ML estimates.

Ra6HfTa4Cu3O21 (C2/m) / ML-r²SCAN / predicted Eg^dir: 1.21 eV
RbErCdCl6 (P312) / ML-HSE (remark: 4f levels left out) / predicted Eg^dir: 5.82 eV
GaV3O14P2 (R-3m) / ML-r2SCAN+rVV10 / predicted Eg^dir: 2.17 eV
LiTlSbSeS4 (I-4) / ML-r2SCAN+rVV10 / predicted Eg^dir: 0.95 eV
Pb9Sr2BaS12 (R-3) / ML-HSEsol / predicted Eg^dir: 1.94 eV
TcBeBa3H9 (P6_3/mmc) / ML-HSE / predicted Eg^dir: 2.61 eV
VI3Cl4 (Pmn21) / ML-HSE / predicted Eg^dir: 1.33 eV
GaSiF8 (Pmna) / ML-r2SCAN+U+rVV10 / predicted Eg^dir: 2.38 eV
RuMgLa2O6 (R-3) / ML-r2SCAN+U / predicted Eg^dir: 0.70 eV
Ga4BeMg3Ca6S16 (Immm) / ML-r²SCAN / predicted Eg^dir: 2.14 eV
Be7HgPo4Te4 (C2) / ML-HSE / predicted Eg^dir: 2.20 eV
Ti13Ba2O22 (P2_1) / ML-r2SCAN+U / predicted Eg^dir: 0.75 eV
Hg2CdMg6Te3S6 (P2_1/c) / ML-HSE / predicted Eg^dir: 1.91 eV
MoWHfO8 (R3) / ML-r²SCAN / predicted Eg^dir: 3.59 eV
NiHfO4 (Pma2) / ML-HSE / predicted Eg^dir: 1.69 eV
V3Ba5S12Cl (P6_3/m) / ML-r²SCAN / predicted Eg^dir: 1.90 eV
W2Na2O7 (P-1) / ML-r²SCAN / predicted Eg^dir: 3.88 eV
Y4Cu6SO12 (Pc) / ML-r²SCAN / predicted Eg^dir: 0.64 eV
TaTl3O4 (Pnma) / ML-HSE / predicted Eg^dir: 3.35 eV
VOF (P-1) / ML-r2SCAN+U+rVV10 / predicted Eg^dir: 1.22 eV
U3TaTl8Br8F16 (C2/m) / ML-r2SCAN+rVV10 / predicted Eg^dir: 1.05 eV
Al3Np3Li3Ba5F37 (P4_2/mnm) / ML-r2SCAN+U / predicted Eg^dir: 1.53 eV
Na3BO3 (P3m1) / ML-r²SCAN / predicted Eg^dir: 3.20 eV
HgIn2Zn5Te9 (P6_1) / ML-HSE / predicted Eg^dir: 1.54 eV
LiRb2BN2 (P2_1) / ML-r²SCAN / predicted Eg^dir: 3.03 eV
YKP2S6 (P-1) / ML-GW (G0W0@r2SCAN) / predicted Eg^dir: 4.43 eV
Na2Sn2Se5 (Pbca) / ML-rev-vdW-DF2 / predicted Eg^dir: 1.09 eV
NiY2SiO6 (P2_1/c) / ML-r2SCAN+U / predicted Eg^dir: 4.26 eV
Th2Rb4Te3S3O24 (Fm-3m) / ML-HSE / predicted Eg^dir: 4.40 eV
ZrSc3Li3Se8 (R-3m) / ML-HSE / predicted Eg^dir: 1.64 eV
Mn2AtCl3 (P-3m1) / ML-HSE / predicted Eg^dir: 3.61 eV
Ba2ThSe4 (Pbam) / ML-HSE / predicted Eg^dir: 2.80 eV